Surrogate-model predictions

1. monoclinic zirconia (space group P2_1/c), chlorine interstitial defect complexed with lanthanum incorporated on the zirconium sublattice: ML-HSE06 binding energy (positive if they attract) (between neutral defects) 2.37 eV
2. HfO2 (space group Pca21), Mg on Hf's site next to interstitial Na: ML-HSE06 binding energy (positive if they attract) (Mg_Hf(0) + Na_i(+1) → Mg_Hf–Na_i(+1)) 0.65 eV
3. cubic zinc sulfide, yttrium incorporated on the zinc sublattice complexed with magnesium incorporated on the zinc sublattice: estimated HSE06 binding energy (positive if they attract) (Mg_Zn(0) + Y_Zn(-1) → Mg_Zn–Y_Zn(-1)) 0.08 eV
4. zinc-blende aluminum arsenide (space group F-43m), vacancy-assisted diffusion of substitutional fluorine on arsenic sites, -1 charge state: estimated r2SCAN migration barrier 2.61 eV